## CuHfRbSe<sub>3</sub> (space group Cmcm)
ML-HSE06 with spin-orbit coupling where it matters, averaged at 300 K, over all directions results
mean hole mass in HSE06: 0.44 mₑ

## IrTc/a-HfO<sub>2</sub> interface, with 4.5 interfacial O atoms per nm²
ML-r²SCAN results
remark: a learned potential made the glass
unrelaxed work of separation: 2.54 J/m²

## Fe<sub>2</sub>O<sub>2</sub>S<sub>3</sub>Sr<sub>2</sub> (space group C2/m), neutral point defect V<sub>Sr</sub>, at the Sr-rich extreme
ML-r²SCAN+rVV10 results
formation energy: 7.19 eV

## AgAuF<sub>6</sub> (space group P312)
ML-HSE results
electronic permittivity: 7.52

## B<sub>3</sub>BeTi<sub>2</sub> (space group P6/mmm)
ML-r²SCAN results
formation energy: -0.89 eV per atom

## RuO2 on Si(001), with segregated Ga
ML-r²SCAN results
interface energy: -3.86 J/m²

## Sr2AlIrO6 (space group Fm-3m)
ML-HSE results
estimated band gap: 0.40 eV

## monolayer antimonene on Zr(0001)
ML-r²SCAN+rVV10 results
unrelaxed work of separation: 2.39 J/m²

## Hf4N3 (space group C2/m)
ML-r²SCAN results
phonon-limited resistivity at 300 K: 38.8 μΩ cm

## amorphous Zn34Ge34W19In13 oxide
ML-r²SCAN+rVV10 results
remark: a learned potential made the glass
density: 5.54 g/cm³

## MgGeP<sub>2</sub>(001) deposited on Ca<sub>4</sub>As<sub>2</sub>O(101)
ML-r²SCAN+rVV10 with HSE06 band edges results
valence offset (film less substrate): -0.13 eV

## Nb<sub>2</sub>N (diniobium nitride) (space group Pnma), (201) slab
ML-r²SCAN results
surface energy: 2.60 J/m²

## Ba<sub>4</sub>Sb<sub>2</sub>O(001) deposited on YAlO<sub>3</sub>(001)
ML-r²SCAN+rVV10 with HSE06 band edges results
valence offset (film less substrate): 3.74 eV

## Se-As-Hf-Sb glass (25 at.% As, 18 at.% Hf and 15 at.% Sb, balance Se)
ML-r²SCAN+rVV10 results
remark: a learned potential made the glass
formation energy: -0.59 eV/atom

## CoMoTa<sub>2</sub> (space group P4/mmm)
ML-r²SCAN results
plasma frequency: 4.59 eV

## Fm-3m CoSi2(111) on Pm-3m TaIr3(100), fit 2
ML-r²SCAN+rVV10 results
remark: this method failed a lab check
work of separation: 5.07 J/m²